Task: estimate the ML-r²SCAN shifted to the HSE06 gap result for NiZnWO₅ (R3m).
Answer: birefringence at long wavelengths 0.07

Q: What does ML-r2SCAN meta-GGA give for SnMnHf₂Se₆ (R3)?
A: The lead of parallel spins over the best other order is -9 meV per magnetic atom.

Q: What does ML-r2SCAN meta-GGA give for Ti4Co5Cu (P4/mmm)?
A: The elastic constant (C44) is 92 GPa.

Task: estimate the ML-r2SCAN meta-GGA result for Mg₄Rh₂In₃ (C2/m).
Answer: least unscreened plasma energy over polarisations 3.7 eV

Task: estimate the ML-r²SCAN+U result for Lu2CoHfO6 (P21/c).
Answer: predicted least direct gap 3.6 eV

Q: What does ML-r²SCAN+rVV10 give for a neutral missing Ba atom in BaZnAs₂ (Pnma) (Ba-rich)?
A: The unrelaxed formation energy is 4.8 eV.

Task: estimate the ML-r²SCAN+rVV10 result for Cd (0001) on a PbO (001) substrate.
Answer: spacing 3.4 Å

Q: What does ML-r2SCAN meta-GGA give for CaB4 (P4/mbm)?
A: The longitudinal sound speed is 10.3 km/s.

Task: estimate the ML-r2SCAN meta-GGA result for Ta₄Co₄Si₇ (I4/mmm).
Answer: vibrational free energy (50 K) 48 meV/atom

Task: estimate the ML-r2SCAN meta-GGA result for Zn₃MoO₆ (R3̄) (T = 300 K).
Answer: lattice thermal conductivity (c) 1.7 W/(m K)

Q: What does ML-r2SCAN meta-GGA give for Tb₂S₃O₁₂ (Pbcn)?
A: The hole Frohlich coupling is 13.

Q: What does ML-r2SCAN meta-GGA give for MgTa₄Co₅ (P4/mmm)?
A: The elastic constant (C13) is 124 GPa.